## Sc₄Os₆AlSi [#164]
ML-DFT-r2SCAN results
remark: probably metallic, and in good metals electrons carry most of the heat
minimum lattice thermal conductivity: 0.91 W/(m K)

## Nb3MoRu2 [Cmmm]
ML-DFT-r2SCAN results
absorption of a small sphere in water (400 to 700 nm): 7.82 μm²/μm³

## PtAuAlBi [#25]
ML-DFT-r2SCAN results
density: 12.7 g/cm³

## K₇GaH₈S₄ [#139], (114) surface plane, from the bulk band edges
ML-DFT-r2SCAN results
electron affinity: 0.72 eV

## CaTe₂O₆ [#63]
ML-DFT-r2SCAN results
vibrational free energy (200 K): 54.8 meV/atom

## CaMg₄Ag₂Au [#166]
ML-DFT-r2SCAN results
rms Fermi velocity: 8.7 ×10⁵ m/s

## BaCu2Ga3 [Cmcm]
ML-DFT-r2SCAN results
unscreened plasma energy of free electrons: 2.95 eV

## ScZr7N8 [C2/m]
ML-DFT-r2SCAN results
reflectance (633 nm): 93.0 %

## interface of In₀.₃₇₅Al₀.₂₅Ga₀.₃₇₅Sb with InₓGa₁₋ₓAs (x = 0.9375) (substrate: GaSb(001))
ML-HSE06 + spin-orbit coupling results
predicted second layer's gap: 0.229 eV

## CsRuO₄ [#88]
ML-DFT-r2SCAN results
predicted least direct gap slope with log volume: 0.12 eV

## Sr₅Sn₂O₉ [#136]
ML-r2SCAN shifted to the HSE06 gap results
direct absorption at 589 nm: 0.0 per μm

## Ba₂ZnSnS₄ [#10]
ML-r2SCAN+rVV10 results
cohesive energy: 4.21 eV/atom